Predictions of a model fitted to DFT (not first-principles results):

formula & symmetry & functional & result \\
\hline
Hf2PtAs & P21/m & ML-DFT-r2SCAN & plasma frequency ω$_{p}$ 3.44 eV \\
HfZr3Zn35Ga7P11 & P-6m2 & ML-DFT-r2SCAN & plasma frequency ω$_{p}$ 2.75 eV \\
orthorhombic barium zirconium bismuth arsenide Ba$_{9}$ZrBi$_{2}$As$_{5}$ & Imm2 & ML-r2SCAN+rVV10 & plasma frequency ω$_{p}$ 0.78 eV \\
trigonal Cu$_{6}$ZnSn intermetallic & P-3m1 & ML-DFT-r2SCAN & unscreened plasma frequency ω$_{p}$ from the r²SCAN functional 7.83 eV \\
orthorhombic zirconium germanide ZrGe$_{7}$ & Imma & ML-DFT-r2SCAN & plasma frequency ω$_{p}$ 3.12 eV \\
tetragonal Ag$_{2}$SrTeSe$_{4}$ & I-4m2 & ML-DFT-r2SCAN & plasma frequency ω$_{p}$ 2.65 eV \\
monoclinic IrP$_{2}$O$_{5}$ & C2 & ML-DFT-r2SCAN & plasma frequency ω$_{p}$ 2.00 eV \\
tetragonal Ti$_{3}$Zn intermetallic & P4/mmm & ML-DFT-r2SCAN & plasma frequency ω$_{p}$ 2.93 eV \\
monoclinic Ba$_{3}$Ga$_{2}$Sn$_{4}$ intermetallic & C2/m & ML-DFT-r2SCAN & plasma frequency ω$_{p}$ 1.71 eV \\
cubic GdCu$_{2}$Zr intermetallic & Fm-3m & ML-DFT-r2SCAN & plasma frequency ω$_{p}$ 4.31 eV \\
trigonal palladium hydride Pd$_{3}$H$_{2}$ & P-3m1 & ML-DFT-r2SCAN & plasma frequency ω$_{p}$ 5.61 eV \\
orthorhombic ZrCrY intermetallic & Imma & ML-DFT-r2SCAN & plasma frequency ω$_{p}$ 2.20 eV \\
orthorhombic calcium indium germanide Ca$_{3}$In$_{2}$Ge$_{3}$ & Cmcm & ML-DFT-r2SCAN & plasma frequency ω$_{p}$ 2.05 eV \\
Y4Pd5Cu2 & P2/m & ML-DFT-r2SCAN & plasma frequency ω$_{p}$ 3.59 eV \\
orthorhombic Y$_{2}$Ga$_{2}$AgBiPd$_{4}$ & Cmcm & ML-DFT-r2SCAN & plasma frequency ω$_{p}$ 3.94 eV \\
tetragonal copper manganese selenide Cu$_{3}$MnSe$_{4}$ & I-42m & ML-DFT-r2SCAN & plasma frequency ω$_{p}$ 3.37 eV \\